Rough figures, taken from calculations and perturbed at random

formula  space group  case  theory  remark  result
Ge  -  Ca in interstitial configuration, q = +2, diamond-cubic  approximate r2SCAN  -  rate-limiting migration barrier (in all three dimensions) 1.01 eV
SiC  P63mc  N_C–V_C complex carrying total charge -1, 4H  approximate HSE06  -  rate-limiting migration barrier (within the (0 0 1) plane) 3.67 eV
YOF  -  Ti(Y) diffusing via V(Y) [-2], rhombohedral  approximate r2SCAN  In r2SCAN the search met a form with two or more host atoms on other elements' sites, 2.3 eV under the path's top; The lowest form's or the saddle's largest moves, in the smaller cell and then in HSE06, add up to over 0.8 Å, so HSE06's value is less sure  diffusion barrier (within the (0 0 1) plane) 3.41 eV
BN  P63/mmc  Na migration by the interstitial mechanism, hexagonal, charge +1  approximate HSE06  -  migration barrier (within the (0 0 1) plane) 0.57 eV
θ-Al2O3  -  Hf atom at an interstitial site in the +2 charge state  approximate r2SCAN  r2SCAN's barrier changed by +0.30 eV from the smaller supercell to the larger, so it may not be converged in the cell's size  long-range migration barrier (along [0 1 0]) 2.41 eV
HfZrO4  Pc  Ag migration by the interstitial mechanism, ordered ferroelectric, charge +2, unpaired electrons: 1  approximate HSE06  -  migration barrier (along [1 0 0]) 1.55 eV
bixbyite In2O3  -  interstitial W atom in the +4 charge state  approximate HSE06  In r2SCAN a form with the displaced host atom further from the guest, or the host further rearranged, lies up to 1.2 eV below the lowest compact form; If the spin changes on the way, to 2 unpaired electrons, the barrier in r2SCAN could be as low as 1.58 eV; If the spin changes on the way, to 2 unpaired electrons, the barrier in HSE06 could be as low as 1.50 eV  long-range migration barrier (in all three dimensions) 2.01 eV
GaSb  F-43m  interstitial Mn diffusion, zinc-blende, charge +1, unpaired electrons: 4  approximate HSE06  -  diffusion barrier (in all three dimensions) 0.46 eV